Machine-learning estimates, not calculations

| crystal | symmetry | system | method | remark | result |
|---|---|---|---|---|---|
| monoclinic HfO₂ | P2₁/c, No. 14 | nearest-neighbor Niᵢ–Sn_Hf pair | ML-HSE06 | - | pairing energy for (Sn_Hf-Niᵢ)′′ formed from Sn_Hf′′ + Niᵢ× (energy cost of separating the pair) 0.6 eV |
| θ-Al2O3 | C2/m | Hf on Al's site next to W on Al's site | surrogate HSE06 | - | pairing energy for (Hf_Al-W_Al)× formed from Hf_Al× + W_Al× (energy cost of separating the pair) 0.99 eV |
| 4H-SiC | - | interstitial manganese (Mnᵢ) diffusion, 2+ charge state | ML-HSE06 | - | migration barrier 2.99 eV |
| α-GaN | - | nearest-neighbor Gaᵢ–O_N pair | ML-HSE06 | - | pairing energy for (O_N-Gaᵢ)•• formed from O_N• + Gaᵢ• (energy cost of separating the pair) -0.3 eV |
| w-AlN | - | nearest-neighbor Cᵢ–Sr_Al pair | ML-estimated HSE06 | shallow levels aren't counted | (3+/+) charge transition level above the VBM 1.12 eV |
| diamond cubic Si | Fd-3m, No. 227 | nearest-neighbor Feᵢ–Pd_Si pair | ML-HSE06 | - | pairing energy for (Pd_Si-Feᵢ)′ formed from Pd_Si′ + Feᵢ× (energy cost of separating the pair) 0.88 eV |
| monoclinic ZrO₂ | P2₁/c, No. 14 | nearest-neighbor F_O–Be_Zr pair | ML-predicted HSE06 | - | pairing energy for EF = Ev + Eg/2 (energy cost of separating the pair) 1.01 eV |
| YOF | R-3m | Cr migration by the interstitial mechanism, rhombohedral, charge +1 | ML-estimated r2SCAN | - | migration barrier 1.99 eV |
| ZrHfO₄ | Pc, No. 7 | nearest-neighbor Zn_Hf–Li_Zr pair, an ordered alloy | ML-predicted HSE06 | - | pairing energy for (Li_Zr-Zn_Hf)′′′′′ formed from Li_Zr′′′ + Zn_Hf′′ (energy cost of separating the pair) -0.64 eV |